| formula | theory | remark | ρ [g/cc] |
|---|---|---|---|
| a-Si0.68Al0.17Sr0.15O1.306N0.306 | ML-r2SCAN+rVV10 | a learned potential made the glass | 2.91 |
| a-Zr0.58Si0.2Sr0.13Hf0.09O1.096N0.516 | ML-r2SCAN+rVV10 | a learned potential made the glass | 5.27 |
| a-Hf0.6Al0.29Y0.11O1.265N0.357 | ML-r2SCAN+rVV10 | a learned potential made the glass | 7.71 |
| amorphous Si69Ge21B10 oxynitride with 60% N | ML-r2SCAN+rVV10 | a learned potential made the glass | 3.13 |
| amorphous Ge2Te96Se2 | ML-r2SCAN+rVV10 | a learned potential made the glass | 5.72 |
| a-Fe74Co13Nb9Zr4 | ML-DFT-r2SCAN | a learned potential made the glass | 7.91 |
| a-B0.66Ba0.24Y0.1O0.704N0.45 | ML-r2SCAN+rVV10 | a learned potential made the glass | 3.73 |
| amorphous W70Mg30 oxide | ML-r2SCAN+rVV10 | a learned potential made the glass | 5.39 |
| a-Si0.88Ba0.12O0.716N0.776 | ML-r2SCAN+rVV10 | a learned potential made the glass | 3.17 |
| amorphous 83TeO2-17SnO2 (mol%) | ML-r2SCAN+rVV10 | a learned potential made the glass | 5.67 |
| amorphous Zr88La12 oxynitride with 30% N | ML-r2SCAN+rVV10 | a learned potential made the glass | 5.65 |
| a-Sb75Te23Se2 | ML-r2SCAN+rVV10 | a learned potential made the glass | 6.09 |
| a-Al0.53W0.27Hf0.2O0.286N1.146 | ML-r2SCAN+rVV10 | a learned potential made the glass | 6.80 |
| a-Sn25La30Ge24Se21 | ML-r2SCAN+rVV10 | a learned potential made the glass | 6.07 |
| amorphous 69.5Ta2O5-30.5TeO2 (mol%) | ML-r2SCAN+rVV10 | a learned potential made the glass | 7.12 |
| amorphous Ba92Fe8 oxide | ML-r2SCAN+rVV10 | a learned potential made the glass | 5.50 |
| a-Te25Si49Sb26 | ML-r2SCAN+rVV10 | a learned potential made the glass | 4.50 |
| amorphous 64Bi2O3-36Nb2O5 (mol%) | ML-r2SCAN+rVV10 | a learned potential made the glass | 7.15 |
| amorphous Si24Zr53Se23 | ML-r2SCAN+rVV10 | a learned potential made the glass | 5.71 |
| amorphous Si45Al44B11 oxide | ML-r2SCAN+rVV10 | a learned potential made the glass | 2.48 |
| amorphous Si92B8 oxynitride with 38% N | ML-r2SCAN+rVV10 | a learned potential made the glass | 2.53 |
| amorphous 62.6GeO2-18.5TiO2-16.4SiO2-2.6Nb2O5 (mol%) | ML-r2SCAN+rVV10 | a learned potential made the glass | 3.41 |
| a-Sb50As28Se22 | ML-r2SCAN+rVV10 | a learned potential made the glass | 5.64 |
| a-Si50Fe27B18Ga5 | ML-DFT-r2SCAN | a learned potential made the glass | 5.04 |
| amorphous W65Ni23Ti12 | ML-DFT-r2SCAN | a learned potential made the glass | 15.40 |
| amorphous 71HfO2-29Lu2O3 (mol%) | ML-r2SCAN+rVV10 | a learned potential made the glass | 9.40 |
| amorphous Y46Si39Mg15 oxide | ML-r2SCAN+rVV10 | a learned potential made the glass | 3.98 |
| amorphous 27K2O-38.3SiO2-14.9Al2O3-19.9TeO2 (mol%) | ML-r2SCAN+rVV10 | a learned potential made the glass | 2.88 |
| a-Sn37S52Te11 | ML-r2SCAN+rVV10 | a learned potential made the glass | 4.55 |
| a-Hf0.64Te0.36O1.021N0.653 | ML-r2SCAN+rVV10 | a learned potential made the glass | 8.11 |
| a-Ca48Ti35B17 | ML-DFT-r2SCAN | a learned potential made the glass | 2.36 |
| a-Ge20Sb38S42 | ML-r2SCAN+rVV10 | a learned potential made the glass | 4.43 |